Estimated by a model fitted to DFT

Task: estimate the ML-estimated r²SCAN+rVV10 result for CoGe2 (201) (Cmce)/Ti3SiC2 (0001) (P6_3/mmc).
Answer: work of separation 4.5 J/m²

Task: estimate the ML-estimated r²SCAN+rVV10 result for Ti5Si4 (001) (P4_12_12)/Hf2Si (001) (I4/mcm).
Answer: work of separation 4.02 J/m²

Q: What does ML-estimated r²SCAN+rVV10 give for ZrO2 (110) (Fm-3m)/GeO2 (10-11) (P3_121)?
A: The work of separation is 2.06 J/m².

Q: What does ML-estimated r²SCAN+rVV10 give for YGa2 (0001) (P6/mmm)/MoGe2 (100) (Pnma)?
A: The work of separation is 3.2 J/m².

Q: What does ML-estimated r²SCAN+rVV10 give for Sb2Se3 (100) (Pnma)/ThO2 (110) (Fm-3m)?
A: The work of separation is 0.4 J/m².

Task: estimate the ML-estimated r²SCAN+rVV10 result for Fe2B (211) (I4/mcm)/CoGa (110) (Pm-3m).
Answer: work of separation 3.68 J/m²

Q: What does ML-estimated r²SCAN+rVV10 give for BeTe (110) (F-43m)/LaInO3 (110) (Pnma)?
A: The work of separation is 0.89 J/m².

Task: estimate the ML-estimated r²SCAN+rVV10 result for LaBi (100) (Fm-3m)/Si (111) (Fd-3m) (remark: this method failed a lab check: work of separation).
Answer: work of separation 1.74 J/m²